Machine-learning estimates, not calculations

formula  method  remark  W$_{sep}$ [J m-2]
film of Nb$_3$Pt(111) [Pm$\bar{3}$n] on FeRh(100) [Pm$\bar{3}$m]  ML-estimated r²SCAN+rVV10  -  4.33
film of NdZn(110) [Pm$\bar{3}$m] on CaCd$_2$As$_2$(0001) [P$\bar{3}$m1]  ML-estimated r²SCAN+rVV10  this method failed a lab check: work of separation  1.5
film of Ta$_5$B$_6$(010) [Cmmm] on Ti$_2$N(110) [P4$_2$/mnm]  ML-estimated r²SCAN+rVV10  -  5.01
film of V$_3$B$_2$(100) [P4/mbm] on YSi$_2$(103) [I4$_1$/amd]  ML-estimated r²SCAN+rVV10  -  3.45
P63/mmc Mg(10-10) on Pm-3m ZrRu(100)  ML-estimated r²SCAN+rVV10  -  3.52
film of Co$_2$MnSi(211) [Fm$\bar{3}$m] on Au(100) [Fm$\bar{3}$m]  ML-estimated r²SCAN+rVV10  -  2.98
Sr(111) coating on MnP-type PtSi(210)  ML-estimated r²SCAN+rVV10  this method has passed no lab check, and failed one on pairs that react  2.27
film of ZrTe$_2$(0001) [P$\bar{3}$m1] on Cu(110) [Fm$\bar{3}$m]  ML-estimated r²SCAN+rVV10  -  1.2
Ca(111) coating on Al$_2$O$_3$(0001) (corundum type)  ML-estimated r²SCAN+rVV10  this method failed a lab check: a work of adhesion's change between two substrates  1.65
Rh(111) coating on BaO-terminated cubic perovskite-type BaSnO$_3$(001)  ML-estimated r²SCAN+rVV10  this method failed a lab check: a work of adhesion's change between two substrates  0.93
Pbca PdSe2(001) on Fd-3m ZnGa2O4(100)  ML-estimated r²SCAN+rVV10  -  0.58
film of Ti$_3$Al(0001) [P6$_3$/mmc] on TaN(10$\bar{1}$1) [P$\bar{6}$m2]  ML-estimated r²SCAN+rVV10  -  4.23
P42/mnm CoGa3(001) on Pmn21 Cu2ZnSiS4(110)  ML-estimated r²SCAN+rVV10  this method failed a lab check: work of separation  1.05
film of Dy(0001) [P6$_3$/mmc] on HfMo$_2$(111) [Fd$\bar{3}$m]  ML-estimated r²SCAN+rVV10  -  3.79
film of NiAl(110) [Pm$\bar{3}$m] on Ti$_4$O$_5$(100) [I4/m]  ML-estimated r²SCAN+rVV10  -  2.37
Fm-3m Ir(100) on P-3m1 ZrTe2(0001)  ML-estimated r²SCAN+rVV10  -  1.75
film of Rh$_2$P(111) [Fm$\bar{3}$m] on C(0001) [P6$_3$/mmc]  ML-estimated r²SCAN+rVV10  -  0.47
film of BaS(100) [Fm$\bar{3}$m] on Ca$_3$BiN(100) [Pm$\bar{3}$m]  ML-estimated r²SCAN+rVV10  -  0.7
film of PbCl$_2$(001) [Pnma] on B(10$\bar{1}$1) [R$\bar{3}$m]  ML-estimated r²SCAN+rVV10  -  1.56
film of MgTi$_2$O$_5$(110) [Cmcm] on CeO$_2$(111) [Fm$\bar{3}$m]  ML-estimated r²SCAN+rVV10  -  1.27
Cu(001) coating on Si$_3$N$_4$(10$\bar{1}$0) (α-silicon nitride type)  ML-estimated r²SCAN+rVV10  this method failed its lab check  2.25
film of Y$_3$Ge$_4$(001) [Cmcm] on TlBiTe$_2$(0001) [R$\bar{3}$m]  ML-estimated r²SCAN+rVV10  this method failed a lab check: work of separation  0.78
film of ScPt(110) [Pm$\bar{3}$m] on LaRhO$_3$(100) [Pnma]  ML-estimated r²SCAN+rVV10  this method failed a lab check: work of separation  3.64
I-42m Cu2CdSnS4(103) on I4/mmm BaO2(110)  ML-estimated r²SCAN+rVV10  -  0.71